These calculated values have been blurred a little, so none is exact

Compound	Space group	System	Theory	(-1/0) defect level above the top of the valence band [eV]
HfO2	Pca21	Si on Hf's site next to Y on Hf's site	approximate HSE06 hybrid DFT	1.02